Estimates from a network trained on simulations for real and hypothetical materials (not simulated directly).

| Compound | Method | Remark | Predicted Tauc optical gap [eV] |
|---|---|---|---|
| amorphous Al97Ti3 oxide | ML-r²SCAN with HSE06's shift | a learned potential made the glass; this method failed a lab check | 4.48 |
| amorphous Si0.55B0.45O1.546N0.153 | ML-r²SCAN with HSE06's shift | a learned potential made the glass; this method failed a lab check | 6.42 |
| amorphous (SiO2)0.636(Li2O)0.156(CaO)0.208 | ML-r²SCAN with HSE06's shift | a learned potential made the glass; this method failed a lab check | 6.53 |
| amorphous (Al2O3)0.316(SrO)0.434(TiO2)0.25 | ML-r²SCAN with HSE06's shift | a learned potential made the glass; this method failed a lab check | 4.85 |
| amorphous (HfO2)0.667(SiO2)0.24(Al2O3)0.093 | ML-r²SCAN with HSE06's shift | a learned potential made the glass; this method failed a lab check | 5.76 |
| amorphous Hf0.37Zr0.29Ga0.23Sr0.11O1.62N0.103 | ML-r²SCAN with HSE06's shift | a learned potential made the glass; this method failed a lab check | 4.47 |
| amorphous (HfO2)0.526(SiO2)0.443(La2O3)0.031 | ML-r²SCAN with HSE06's shift | a learned potential made the glass; this method failed a lab check | 5.95 |
| amorphous Zn65Ti35 oxide | ML-r²SCAN with HSE06's shift | a learned potential made the glass; this method failed a lab check | 3.91 |
| amorphous (SiO2)0.864(B2O3)0.097(Al2O3)0.04 | ML-r²SCAN with HSE06's shift | a learned potential made the glass; this method failed a lab check | 7.84 |
| amorphous (TiO2)0.622(SiO2)0.357(Al2O3)0.02 | ML-r²SCAN with HSE06's shift | a learned potential made the glass; this method failed a lab check | 4.32 |
| amorphous Hf86Te14 oxide | ML-r²SCAN with HSE06's shift | a learned potential made the glass; this method failed a lab check | 4.42 |
| amorphous Ge11Se49S40 (at.%) | ML-r²SCAN with HSE06's shift | a learned potential made the glass; this method failed a lab check | 1.87 |